Estimated by a model fitted to DFT

With surrogate r2SCAN+rVV10, we obtain for a film of Ga(010) on PbWO4(101) (remark: this method failed a lab check: a work of adhesion's change between two substrates) an interface separation energy of 0.51 J/m2. With surrogate r2SCAN+rVV10, we obtain for a film of Sr(001) on C49-type TiSi2(001) (remark: this method has passed no lab check, and failed one on pairs that react) an interface separation energy of 1.43 J/m2. Calculations on Fm-3m RbBr(100) on Fm-3m GeTe(100) with surrogate r2SCAN+rVV10 yield a work of separation per unit area of 0.18 J/m2. With surrogate r2SCAN+rVV10, we obtain for TiRu(111) [Pm-3m] covered by Co2AlSi2(01-11) [P-3m1] a work of separation per unit area of 4.26 J/m2. Calculations on a film of Rh(111) on Mo2N(101) with surrogate r2SCAN+rVV10 (remark: this method has passed no lab check, and failed one on pairs that react) yield an interface separation energy of 4.11 J/m2. With surrogate r2SCAN+rVV10, we obtain for MgRh2O4(100) [Fd-3m] covered by CsF(100) [Fm-3m] a work of separation per unit area of 1.13 J/m2. Calculations on Ru(10-10) [P6_3/mmc] covered by BaAg2(112) [Imma] with surrogate r2SCAN+rVV10 yield a work of separation per unit area of 2.72 J/m2. With surrogate r2SCAN+rVV10, we obtain for P4/mmm PdHg(101) on P6/mmm AlB2(0001) a work of separation per unit area of 2.78 J/m2.